A fitted model's guesses for known or invented materials (not simulated directly)

In0.125Al0.8125Ga0.0625N–Ga0.5625Al0.4375N heterointerface, pseudomorphic on GaN(0001) by ML-HSE06 + spin-orbit coupling -> estimated band gap of the second layer 4.03 eV